Al0.625Ga0.375As0.25P0.75/In0.0625Al0.9375As0.75P0.25 on GaP(001); ML-HSE06 + SOC (remark: this method failed a lab check); electron barrier from the first layer into the second: -0.17 eV
CdSe/AlAs0.25Sb0.75 on ZnSe0.3125Te0.6875(110); ML-HSE06 + SOC (remark: this method failed a lab check); electron barrier from the first layer into the second: 1.05 eV
In0.1875Ga0.8125As0.25Sb0.75/Al0.625Ga0.375As0.5Sb0.5 on Zn0.75Cd0.25Te(001); ML-HSE06 + SOC (remark: this method failed a lab check); electron barrier from the first layer into the second: 0.53 eV
GaN/Zn0.625Mg0.375O interface on a (0001) Cd0.125Zn0.875O substrate; ML-HSE06 + SOC (remark: this method failed a lab check); electron barrier from the first layer into the second: 0.23 eV
GaSb/Al0.375In0.625P interface on a (001) In0.25Al0.75Sb substrate; ML-HSE06 + SOC (remark: this method failed a lab check); electron barrier from the first layer into the second: -0.06 eV
Al0.25Ga0.75As0.8125P0.1875/AlP0.8125As0.1875 interface on a (001) GaP substrate; ML-HSE06 + SOC (remark: this method failed a lab check); electron barrier from the first layer into the second: -0.51 eV
In0.3125Al0.25Ga0.4375As/GaP interface on a (001) InP substrate; ML-HSE06 + SOC (remark: this method failed a lab check); electron barrier from the first layer into the second: 0.03 eV
Ge0.8125Si0.1875/Ge0.78125Si0.21875 interface on a (110) Si0.25Ge0.75 substrate; ML-HSE06 + SOC (remark: this method failed a lab check); electron barrier from the first layer into the second: -0.01 eV